Estimates for ideal, clean interfaces

Al(111) on LiF(110) (rock salt structure) | surrogate r2SCAN+rVV10 (remark: this method failed a lab check: a work of adhesion's change between two substrates) | work of separation (WoS) 0.48 J/m²
cubic LiTl(100) grown on tetragonal RuO$_2$(100) | surrogate r2SCAN+rVV10 | work of interfacial separation 2.51 J/m²
tetragonal TaO$_2$(110) grown on trigonal Sb$_2$Te(0001) | surrogate r2SCAN+rVV10 | work of interfacial separation 0.64 J/m²
orthorhombic PtO$_2$(010) grown on orthorhombic PrScO$_3$(100) | surrogate r2SCAN+rVV10 | work of interfacial separation 2.79 J/m²
cubic VRh$_3$(111) grown on monoclinic TaTe$_2$(20$\bar{1}$) | surrogate r2SCAN+rVV10 | work of interfacial separation 1.8 J/m²
tetragonal Hf$_5$Te$_4$(110) grown on monoclinic ZrTe$_3$(001) | surrogate r2SCAN+rVV10 | work of interfacial separation 0.77 J/m²
tetragonal CuGaSe$_2$(110) grown on cubic AlAs(100) | surrogate r2SCAN+rVV10 | work of interfacial separation 0.9 J/m²
tetragonal Nb$_4$O$_5$(201) grown on InSe(0001) [P$\bar{6}$m2] | surrogate r2SCAN+rVV10 (remark: this method failed a lab check: work of separation) | work of interfacial separation 0.69 J/m²
Im-3m Ta(110) on P42/nmc HfO2(101) | surrogate r2SCAN+rVV10 (remark: this method failed a lab check: work of separation) | work of interfacial separation 2.19 J/m²
C2/m TaSb2(001) on F-43m YNiSb(110) | surrogate r2SCAN+rVV10 (remark: this method failed a lab check: work of separation) | work of interfacial separation 2.27 J/m²
I-42d MgGeAs2(100) on Pmc21 InGaN2(100) [wurtzite (11-20)] | surrogate r2SCAN+rVV10 | work of interfacial separation 1.78 J/m²
cubic ZrC(100) grown on trigonal PtSe$_2$(0001) | surrogate r2SCAN+rVV10 | work of interfacial separation 0.88 J/m²
cubic YSe(100) grown on orthorhombic Co$_2$Si(100) | surrogate r2SCAN+rVV10 | work of interfacial separation 2.78 J/m²
hexagonal NbGe$_2$(0001) grown on cubic MgS(100) | surrogate r2SCAN+rVV10 (remark: this method failed a lab check: work of separation) | work of interfacial separation 0.74 J/m²
trigonal PtTe$_2$(0001) grown on cubic Li(110) | surrogate r2SCAN+rVV10 | work of interfacial separation 1.49 J/m²
cubic InTe(100) grown on cubic CaSe(100) | surrogate r2SCAN+rVV10 (remark: this method failed a lab check: work of separation) | work of interfacial separation 0.67 J/m²
Li(110)/YTaO$_4$(010) interface | surrogate r2SCAN+rVV10 (remark: this method failed a lab check: a work of adhesion's change between two substrates) | work of separation (WoS) 1.18 J/m²
tetragonal TiAl(101) grown on rhombohedral As(0001) | surrogate r2SCAN+rVV10 | work of interfacial separation 1.51 J/m²
cubic TiN(100) grown on cubic Ni$_3$Ge(110) | surrogate r2SCAN+rVV10 | work of interfacial separation 2.8 J/m²
R-3m Pt2Te3(0001) on P63/mcm Sc5Si3(0001) | surrogate r2SCAN+rVV10 | work of interfacial separation 1.71 J/m²
orthorhombic Ti$_3$B$_4$(001) grown on orthorhombic CsCuO(110) | surrogate r2SCAN+rVV10 (remark: this method failed a lab check: work of separation) | work of interfacial separation 0.3 J/m²
I-4 Zr3Te(110) on P-3m1 Cs2PtC2(10-10) | surrogate r2SCAN+rVV10 (remark: this method failed a lab check: work of separation) | work of interfacial separation 0.51 J/m²
R-3m MgCN2(01-12) on F-43m BAs(100) | surrogate r2SCAN+rVV10 | work of interfacial separation 0.26 J/m²
Fm-3m CaS(100) on P-3m1 CaZn2As2(10-11) | surrogate r2SCAN+rVV10 | work of interfacial separation 0.83 J/m²
hexagonal AuSn(0001) grown on monoclinic MoO$_2$(010) | surrogate r2SCAN+rVV10 | work of interfacial separation 0.77 J/m²
orthorhombic AlGaN$_2$(010) [wurtzite (10-10)] grown on tetragonal ScVO$_4$(100) | surrogate r2SCAN+rVV10 | work of interfacial separation 0.75 J/m²
Co(0001)/BaF$_2$(111) interface | surrogate r2SCAN+rVV10 (remark: this method failed a lab check: a work of adhesion's change between two substrates) | work of separation (WoS) 0.51 J/m²
P-31m PbSb2O6(10-11) on I-42d CuGaTe2(110) | surrogate r2SCAN+rVV10 | work of interfacial separation 0.42 J/m²
tetragonal MnPd(110) grown on tetragonal ZnF$_2$(100) | surrogate r2SCAN+rVV10 (remark: this method failed a lab check: work of separation) | work of interfacial separation 1.13 J/m²
R-3m CaCN2(01-12) on R-3m RbLaSe2(10-14) | surrogate r2SCAN+rVV10 | work of interfacial separation 0.39 J/m²
cubic NdHg(111) grown on orthorhombic WTe$_2$(001) | surrogate r2SCAN+rVV10 | work of interfacial separation 1.16 J/m²
cubic TiRu(100) grown on orthorhombic Sr$_3$SiO(010) | surrogate r2SCAN+rVV10 (remark: this method failed a lab check: work of separation) | work of interfacial separation 1.46 J/m²